# A fitted model's guesses for possibly hypothetical materials (not first-principles results)

With ML-RPBE, we obtain for Cs6 Ga2 In3 Se13 W2(120) surface (P-1) a RPBE ΔE_ads(*H) of -0.11 eV.
With ML-RPBE, we obtain for Cs3 Ga2 In4 Na3 O12(110) surface (Imm2) a RPBE ΔE_ads(*O) of 2.17 eV.
Calculations on the (211) surface of Mg2GaSbN4 (I-4) with an ML model of the study of adsorption in HSE06 (starting from r²SCAN+rVV10's structures) yield a HSE06 adsorption energy of O of 0.98 eV.
With ML-RPBE, we obtain for Co1 Ga2 Hf1(111) surface (P4/mmm) a ΔE_CO* (RPBE) of -1.50 eV.
With ML-RPBE, we obtain for the (112) surface of BaCu4Se4 (I4/m) a ΔE_CO* (RPBE) of -0.56 eV.
With ML-r2SCAN, we obtain for In1 Tb5 Zn4(111) surface (P4/mmm) a r²SCAN adsorption energy of H2O of -0.92 eV.
With an ML model of the study of adsorption in HSE06+D4 (starting from r²SCAN+rVV10's structures), we obtain for Te2 Tl3(01-13) surface (P-3m1) an oxygen adsorption energy E_ads at the HSE06-D4 level of 1.56 eV.
With ML-RPBE, we obtain for Ag1 Cu1(0001) surface (R-3m) a RPBE ΔE_ads(*H) of 0.27 eV.
Calculations on Hg6 Tl1(0001) surface (R-3) with ML-r2SCAN yield a F adsorption energy (r2SCAN) of -0.11 eV.
Calculations on the (21-34) surface of Au3BiO6 (R-3) with ML-BEEF-vdW, on RPBE's structures yield an adsorption energy ΔE_H calculated with the BEEF-vdW functional of -1.09 eV.
Calculations on Ag4 In2 Zn1(111) surface (P2/c) with ML-r2SCAN yield a r²SCAN adsorption energy of CO of -0.35 eV.
Calculations on Hf1 Ni1 Pd2 Rh1(001) surface (P4/nmm) with ML-r2SCAN yield a r²SCAN adsorption energy of NH3 of -0.77 eV.
With ML-r2SCAN, we obtain for C3 Mn4(101) surface (C2/m) a N adsorption energy (r2SCAN) of -0.40 eV.
With ML-RPBE, we obtain for Au6 Fe1 Ta1(102) surface (P4/mmm) a ΔE_CO* (RPBE) of -1.18 eV.
With an ML model of the study of adsorption in HSE06+D4 (starting from r²SCAN+rVV10's structures), we obtain for Al2 O2 Sr1 Te2(001) surface (P4_2/n) a sulfur adsorption energy E_ads at the HSE06-D4 level of 0.09 eV.
With ML-BEEF-vdW, on RPBE's structures, we obtain for Cr1 N4 Na3(201) surface (Cmmm) an adsorption energy ΔE_S calculated with the BEEF-vdW functional of -1.13 eV.